Machine-learning estimates, not calculations

compound	method	remark	result
YB12(111) with a NbIr3(100) overlayer	surrogate r²SCAN+rVV10	-	work of interfacial separation 5.89 J m-2
KNdS2(10-14) with a BaBiO3(10-1) overlayer	surrogate r²SCAN+rVV10	-	work of interfacial separation 1.12 J m-2
Mo2N(101) (anti-anatase type)/Rh(111) interface	surrogate r²SCAN+rVV10	this method has passed no lab check, and failed one on pairs that react	work of separation (WoS) 4.11 J m-2
Na(110) with a Cu2GeTe3(010) overlayer	surrogate r²SCAN+rVV10	-	work of interfacial separation 1.46 J m-2